Compound  Symmetry  Method  Theoretical maximum power conversion efficiency of a 0.5 μm thick solar cell from direct absorption [%]
monoclinic C13H18Si2O5  P21, No. 4  ML-r2SCAN+rVV10 shifted to the HSE06 gap  0
triclinic Sn2LuCClO3F4  P-1, No. 2  ML-r2SCAN shifted to the HSE06 gap  0
orthorhombic Fe2S3  Pbcn, No. 60  ML-r2SCAN+U shifted to the HSE06 gap  24
InGa3O6  P-1  ML-r2SCAN shifted to the HSE06 gap  0
tetragonal Mo2MgSrO8  I-4, No. 82  ML-r2SCAN shifted to the HSE06 gap  0
CsKMg2P2  P4mm  ML-r2SCAN shifted to the HSE06 gap  14
BiSnF5  Cc  ML-r2SCAN+rVV10 shifted to the HSE06 gap  0
triclinic Cu2MgTi4P6O24  P1, No. 1  ML-r2SCAN+U shifted to the HSE06 gap  22
trigonal PtLiNaBr6  P-31c, No. 163  ML-r2SCAN+rVV10 shifted to the HSE06 gap  6
orthorhombic LuAsTe  Pnma, No. 62  ML-r2SCAN shifted to the HSE06 gap  13
rhombohedral PtPd3K2Se6  R-3m, No. 166  ML-r2SCAN+rVV10 shifted to the HSE06 gap  27
triclinic SnZrHfO6  P-1, No. 2  ML-r2SCAN+rVV10 shifted to the HSE06 gap  0